Estimated by a model fitted to DFT

At the ML-estimated HSE06 level, the Sc_Ga-Si_N pair in wurtzite GaN shows a Fermi-level-dependent binding energy at the conduction band's bottom of -0.25 eV.

According to ML-predicted HSE06, the Pt-on-Si substitution and the Co_i defect on neighbouring sites in diamond cubic Si (Fd-3m) has a binding energy (Fermi level at mid-gap) of 0.72 eV.

At the ML-HSE06 level, the Se_P-Cu_i complex in zinc-blende GaP shows a binding energy of the neutral pair of 1.1 eV.

At the surrogate HSE06 level, a complex of substitutional Ge on the Ga sublattice and substitutional Nb on the Ga sublattice in InGaZnO4 (P2/m) (an ordered alloy) shows a binding energy when E_F lies at the conduction band's bottom of -0.57 eV.

At the ML-estimated HSE06 level, one Ga atom in place of a host Al atom adjacent to an interstitial Ni atom in wurtzite AlN shows a binding energy (Fermi level at mid-gap) of 0.12 eV.

According to ML-predicted HSE06, one In atom in place of a host Ge atom adjacent to a single Si atom replacing Ge in germanium has a binding energy with the Fermi level at the valence band's top of 0 eV.

At the surrogate HSE06 level, the W-on-Zr substitution as a nearest neighbour of interstitial Fe in monoclinic ZrO2 shows a pair binding energy (W_Zr(0) + Fe_i(+1) → W_Zr–Fe_i(+1)) of 0.38 eV.

According to ML-HSE06, P on In's site next to W on In's site in zinc-blende InP has an energy lowering upon pairing, P_In(0) + W_In(+1) → P_In–W_In(+1) of 0.64 eV.

According to estimated HSE06, the N_i defect directly beside a single Li interstitial in monoclinic HfO2 has a complex binding energy with E_F at the conduction band's bottom of 0.75 eV.

According to surrogate HSE06, Ca on Ga's site next to Te on As's site in zinc-blende GaAs (F-43m) has a binding energy of the pair in charge state 0 of 0.43 eV.

At the ML-predicted HSE06 level, Te substituting for O paired with a single F atom replacing O at nearest-neighbour distance in α-quartz SiO2 (P3221) shows a stabilization energy of the pair in F_O(-1) + Te_O(0) → F_O–Te_O(-1) of 1.35 eV.

At the ML-estimated HSE06 level, one P atom in place of a host O atom directly beside the Be_Al substitutional defect in α-Al2O3 shows a defect-pair binding energy for Be_Al(-1) + P_O(+1) → Be_Al–P_O(0) of 1.32 eV.

According to surrogate HSE06, a defect pair of vanadium on the carbon site and lanthanum on the carbon site in 4H-carborundum has an Eb for (La_C-vanadium_C)^•• formed from La_C^• + vanadium_C^• (> 0 is attractive) of 0.93 eV.

According to estimated HSE06, As on O's site next to F on O's site in anatase TiO2 has a E_B (neutral) of 1.5 eV.

According to ML-estimated HSE06, a Lu_Sn substitution paired with a Co_i interstitial in rutile SnO2 has a neutral binding energy of 2.97 eV.

At the surrogate HSE06 level, the nearest-neighbour configuration of the Zn_Sc substitutional defect and Te on the O sublattice in cubic Sc2O3 (Ia-3) shows a binding energy (attraction positive) for Te_O(+4) + Zn_Sc(+1) → Te_O–Zn_Sc(+5) of 1.91 eV.